Task: estimate the ML-r²SCAN result for CaICl (P3m1).
Answer: formation energy -2.3 eV per atom

Task: estimate the ML-r²SCAN result for the (110) facet of Zr3SnO8 (Cmm2, #35).
Answer: ionization energy 7.4 eV